Calculated results with some random noise added

When Au interstitial, q = -1 in monoclinic HfO2 is calculated with approximate r2SCAN (remark: The r2SCAN search in 96 sites also met a path whose top is at only about 1.6 eV), the migration barrier (within the (1 0 0) plane) is 2.23 eV.